Surrogate-model predictions

## bulk hexagonal BN, complex of the Mo_B substitutional defect and Be at an interstitial site at nearest-neighbour separation
estimated HSE06 results
remark: shallow levels aren't counted
distance of the +2/+1 level below the conduction band: 3.78 eV